Machine-learning estimates, not calculations

* rhombohedral lanthanum aluminate, V_Al–Li_La: ML-predicted DFT-HSE06 binding energy for p-type limit, EF = Ev (energy released on pairing) 0.37 eV
* monoclinic hafnium oxide, In_Hf–Fe_Hf: ML-predicted DFT-HSE06 binding energy for (Fe_Hf-In_Hf)^+1 from Fe_Hf^+1 + In_Hf^0 (energy released on pairing) 0.36 eV